Estimates, from a fitted model

# ML-estimated volume per atom [Å³]; ML-estimated coefficient of thermal conductivity [W/(m K)]
Y3Ge4Au: 21.3 6.9
Na1.2Y0.17Nb0.83Cl6: 27.0 0.77
VTe0.04W3.96O14: 13.80 2.95
K2Ge3Bi3: 30.6 7.9
Nd3InFeS7: 22.3 1.13
TiH4SNF3 (Pca2_1): 10.87 1.63
Ba2Ge2O7: 17.17 2.33
Mg2Zn3PdF14: 11.78 2.39
B4AsF9: 14.88 1.95
K2AlCoF7: 13.54 2.43
GaC2HgH6IO: 14.80 0.99
CaMn4Fe3O12: 9.92 4.35
Ba2CaSc2O6: 15.44 2.25
BiCuH3TeO7: 11.23 1.45
MnNa9N2I3O2: 21.7 1.35
YCuB5O10: 9.12 6.4